Estimated by a model fitted to DFT

bixbyite In2O3 in Ia-3, Mn_In-Zn_In pair by estimated HSE06 => binding energy (attraction positive) for Mn_In(+1) + Zn_In(+1) → Mn_In–Zn_In(+2) 0.4 eV
cubic Sc2O3 in Ia-3, H_i-N_i pair by ML-estimated HSE06 => binding energy (attraction positive) for H_i(+1) + N_i(-1) → H_i–N_i(0) 1.16 eV
C in Fd-3m, extra, interstitial Ni atom beside Sn at a C site by ML-HSE06 => stabilization energy of the pair in Sn_C(0) + Ni_i(0) → Sn_C–Ni_i(0) 0.55 eV
HfZrO4 in Pc, first-neighbour pair formed by K at an interstitial site and Y substituting for Hf, an ordered alloy by estimated HSE06 => binding energy, neutral complex from neutral partners 5.04 eV
4H-SiC, B on Si's site next to interstitial Cr by surrogate HSE06 => binding energy (positive if they attract) (between neutral defects) 3.74 eV
wurtzite GaN in P63mc, complex of the Sc_Ga substitutional defect and Ti substituting for Ga at nearest-neighbour separation by ML-predicted HSE06 => binding energy for E_F pinned at the conduction band's bottom 0.13 eV
zinc-blende GaAs in F-43m, one Ca atom in place of a host Ga atom immediately neighbouring the C_i defect by ML-HSE06 => charge-neutral pair binding energy 1.04 eV
bulk hexagonal BN, missing B atom next to an extra, interstitial N atom by ML-HSE06 => binding energy of the pair in charge state -2 2.72 eV